Estimates, from a fitted model

Columns: ML-estimated bulk modulus B [GPa]; ML-estimated rigidity [GPa]
tetragonal Pd₂SnAg [P4/mmm] = 132 38
CdGa₂SeS₃ = 46.0 23
Mg₂Sr₂P₃ = 52 37
Ge₇N₈ = 170 90
Co₃As₂ = 145 66
Be3Zn9Cr2CuTe16 = 47.4 23
Ca₀.₆₁Mg₀.₉₈₇Cu₀.₀₁Mn₀.₀₀₂Ti₂.₃₉₁O₆ = 162 80
tetragonal Nb₅Dy₉Sb₅ [P4/n] = 78 37
tetragonal Pd₃Cs [I4/mcm] = 67 23
FeAl₂S₄ = 59 30
Na2LiAg3 = 31.7 10
Ni₉Fe₂Ba = 132 58
LaMn₀.₂Ga₀.₈O₃ = 170 75
Sr₂₀H₁₂S₃ = 27.7 15
Al(BrO3)3 [P63] = 27.2 19
SSrF₆ = 33.9 15